Approximate values from a learned model for real and hypothetical materials

Sr2HfO4 (I4/mmm), O vacancy by ML-r2SCAN with HSE06 band edges (remark: further charges may be stable) → trap level E_t − E_v (+1/0) 4.2 eV
triclinic Ca(AsF6)2 (P1), F vacancy defect by ML-r2SCAN+rVV10 with HSE06 band edges (remark: further charges may be stable) → trap level E_t − E_v (+1/0) 4.5 eV
monoclinic GdTaO4 (C2/c), Gd interstitial by ML-HSE06 (remark: further charges may be stable) → trap level E_t − E_v (+1/0) 4.8 eV
tetragonal GaAlSb2 (I-42d), antisite Sb on the Ga sublattice by ML-HSE06 (remark: further charges may be stable) → trap level E_t − E_v (+1/0) 0.8 eV
Ga2Al2As2O9 (Pbam), Si on Ga's site by ML-HSE06 (remark: further charges may be stable) → trap level E_t − E_v (+1/0) 3.6 eV
Ag2ScInO4 (P-3m1), Sr on Ag's site by ML-r2SCAN with HSE06 band edges (remark: further charges may be stable) → trap level E_t − E_v (+1/0) 2.1 eV
ErMoO4Cl (C2/m), Pt on Er's site by ML-HSE06 (remark: further charges may be stable; 4f levels left out) → trap level E_t − E_v (+1/0) 0.9 eV
monoclinic Cu2ZnSiTe3S (Cm), Zr incorporated on the Cu sublattice by ML-r2SCAN with HSE06 band edges (remark: further charges may be stable) → trap level E_t − E_v (+1/0) 0.8 eV